Compound, Symmetry, Case, Functional, Remark, Result
Ti2PtAgAl2, P-6m2, -, ML-r2SCAN meta-GGA, -, formation energy -0.59 eV atom⁻¹
LaAlO₃/KNbO₃ heterostructure on BiAlO₃(001), -, -, an ML model of a dielectric-dependent hybrid with spin–orbit coupling, this method failed a lab check, ΔEc (KNbO₃ relative to LaAlO₃) -2.66 eV
In (indium), Pmma, "In diffusion via vacancies, path: the easiest", ML-r²SCAN+rVV10 on a learned potential's paths, -, migration energy ΔEm 0.16 eV
ScAlO₃ (scandium aluminate), Pnma, "(100) face, from the bulk band edges", ML-HSE06 hybrid DFT, -, ionization potential 7.94 eV
CsBaCrH₆, P3m1, -, ML-r2SCAN meta-GGA, -, formation energy -0.38 eV atom⁻¹
Ge₀.₉₆₈₇₅Sn₀.₀₃₁₂₅/Si₀.₄₆₈₇₅Ge₀.₄₀₆₂₅Sn₀.₁₂₅ heterostructure on Si(001), -, -, ML-HSE06 with spin–orbit coupling, this method failed a lab check, ΔEv (Ge₀.₉₆₈₇₅Sn₀.₀₃₁₂₅ relative to Si₀.₄₆₈₇₅Ge₀.₄₀₆₂₅Sn₀.₁₂₅) 0.28 eV
NaMnPaS₄, Imma, "antisite Pa on the Na sublattice, at the allowed chemical potentials that minimize its formation energy", ML-r²SCAN with HSE06 band edges, further charges may be stable, formation energy for EF in the middle of the band gap 0.15 eV
Cr₂Mo₄O₉, P-3c1, -, ML-r²SCAN+U, -, effective mass (holes) 5.7 m₀